Rough figures, taken from calculations and perturbed at random.

If approximate r²SCAN+rVV10 with HSE06 band edges is used for a HfO2 (010) [Pbca]/Gd3NbO7 (010) [Cmcm] stack (remark: 4f levels left out), the resulting band offset CBM(HfO2) − CBM(Gd3NbO7) is about -0.59 eV.
System: a substitutional Pb impurity (Ge or Si site) at the Ge-on-Si(001) interface (at a coverage of 1.69 × 10¹⁴ atoms cm⁻²); functional: approximate DFT-r2SCAN; solute segregation energy ΔE_seg referenced to a bulk-like site in Si: about -0.06 eV.
System: substitutional O on the As site at the In0.5Al0.5As/In0.5Ga0.5As(001) interface (at a coverage of 1.44 × 10¹⁴ atoms cm⁻²); functional: approximate DFT-HSE06; site-energy difference ΔE (In0.5Al0.5As interior − In0.5Ga0.5As interior): -1.00 eV.
Approximate HSE06+SOC band offset CBM(In0.5Al0.5As0.6875P0.3125) − CBM(AlAs) for AlAs/In0.5Al0.5As0.6875P0.3125 on GaAs(001): 0.39 eV.
In this work, the E(2+/+) - E_VBM for Sn on C's site next to Sn on C's site in C (Fd-3m) (remark: Sn_C–Sn_C(+2) may not be converged; Sn_C–Sn_C(+1) may not be converged) at the approximate DFT-r2SCAN level is 0.77 eV.
With the approximate DFT-r2SCAN functional, the E_m (3D, upper bound) for Mn migration by the interstitial mechanism in GaN (P63mc, wurtzite, charge +2, unpaired electrons: 5) works out to 1.19 eV.
Entry for a boron substitutional neighboring a tin substitutional in diamond-cubic germanium: approximate DFT-HSE06 pair binding energy (positive = bound) for n-type limit, E_F = E_c = 0.46 eV.
